Estimates, from a fitted model

ML-estimated elastic stiffness c_12 [GPa]:
Sc₀.₉₉Sm₀.₀₁ (No. 194): 42
LaBi2BrO4: 80
Ni₀.₁Au₀.₉: 150
GeB₂Cl₅: 5.8
Ta₃I₁₀: 10
CeAg₈S₆: 47
Ni₃.₀₄Al₀.₇₀₄Ga₀.₁₇₆Ta₀.₀₈: 150
Br6ClHSr4: 18